{"compound": "tetragonal Ag2 Ga1 La3", "space_group": "P4/mmm, tetragonal", "method": "ML-DFT (r2SCAN)", "interband ε2 (0.5 eV)": 54}
{"compound": "Sc2RhGa2", "space_group": "Pmc21", "method": "ML-DFT (r2SCAN)", "interband ε2 (2 eV)": 17.7}